Properties predicted by machine learning for real and hypothetical materials (not first-principles results):

formula & symmetry & theory & gap to the next-higher conduction band [eV] \\
\hline
Ca2YVO6 & R-3 & ML-DFT (r2SCAN) & 0.1 \\
Al4Ga2As3P3 & P212121 & ML-DFT (r2SCAN) & 0.0 \\
KScW2O8 & C2/c & ML-DFT (r2SCAN) & 0.0 \\
RbTl(SH)2 & I4/m & ML-r²SCAN+rVV10 & 1.0 \\
Bi2TeS5 & Cmcm & ML-r²SCAN+rVV10 & 0.1 \\
Cs2GeTe3O12 & R-3m & ML-DFT (r2SCAN) & 4.0 \\
NaLiCa2Y2H12 & P3 & ML-DFT (r2SCAN) & 0.4 \\
C22H30Cl4O6 & P-1 & ML-r²SCAN+rVV10 & 0.4 \\